ML estimates for real and hypothetical materials (not simulated directly)

ML-r²SCAN run on CaCd3H8 (space group Pm-3m) finished: estimated band gap = 0.74 eV
ML-r2SCAN+rVV10 run on interface between Pb(001) and Ti2N(110) (remark: this method failed a lab check) finished: work of separation W_sep = 2.22 J m-2
ML-r2SCAN+rVV10 with HSE06 band edges run on I4mm BaSrTi2O6(110) [perovskite (100)]/Ia-3 Lu2O3(110) heterostructure finished: valence band step from Lu2O3 to BaSrTi2O6 = 0.21 eV
ML-r2SCAN with HSE06 band edges run on wurtzite-stannite copper zinc tin selenide, point defect Zn(Sn) (remark: further charges may be stable) finished: (0/-) acceptor level above the valence band = 0.02 eV
ML-r2SCAN+rVV10 run on CaZn2N2O8 (space group Pbca), (021) surface finished: specific surface energy = 0.61 J m-2
ML-r²SCAN run on Ca4GeTe5 (space group P4bm), (001) surface, from the bulk band edges finished: ionisation energy = 4.77 eV
ML-r²SCAN run on V3Pd on CdS(10-10) finished: interfacial energy = 0.46 J m-2
ML-r2SCAN+U run on Zn3Ni13O16 (space group Pm-3n) finished: electron band mass = 0.39 m0